Estimates for ideal, clean interfaces

- Ce (111)/ζ-Fe2N-structured W2C (111): ML-predicted r2SCAN+rVV10 (remark: this method has passed no lab check, and failed one on pairs that react) work of separation 3.7 J/m²
- I41md TaAs(001) on I-42d ZnSnSb2(100): ML-predicted r2SCAN+rVV10 (remark: this method failed a lab check: work of separation) work of separation 2 J/m²
- P4132 Ta3Al2C(110) on Fm-3m K2Te(110): ML-predicted r2SCAN+rVV10 (remark: this method failed a lab check: work of separation) work of separation 1 J/m²
- TlErS2 (0001) (R-3m) covered by AuSn4 (010) (Ccce): ML-predicted r2SCAN+rVV10 (remark: this method failed a lab check: work of separation) work of separation 0.3 J/m²
- CaCd2Sb2 (10-11) (P-3m1) covered by CdTe (110) (F-43m): ML-predicted r2SCAN+rVV10 work of separation 0.4 J/m²
- Ge (110) (Fd-3m) covered by YSi (010) (Cmcm): ML-predicted r2SCAN+rVV10 (remark: this method failed a lab check: work of separation) work of separation 2 J/m²
- FeRh (100) (Pm-3m) covered by HfN (100) (Fm-3m): ML-predicted r2SCAN+rVV10 work of separation 3 J/m²
- CdTe (110) (F-43m) covered by YNiSb (100) (F-43m): ML-predicted r2SCAN+rVV10 work of separation 1 J/m²
- Ti5Al2C3 (0001) (R-3m) covered by TaSi2 (0001) (P6422): ML-predicted r2SCAN+rVV10 work of separation 4.8 J/m²
- AlInN2 (010) (Pmc21) [wurtzite (10-10)] covered by NiGe (101) (Pnma): ML-predicted r2SCAN+rVV10 (remark: this method failed a lab check: work of separation) work of separation 2.1 J/m²
- I-42d CuInTe2(110) on P6222 CrSi2(10-10): ML-predicted r2SCAN+rVV10 work of separation 1.8 J/m²
- Cu (100) (Fm-3m) covered by Rh (110) (Fm-3m): ML-predicted r2SCAN+rVV10 work of separation 3.7 J/m²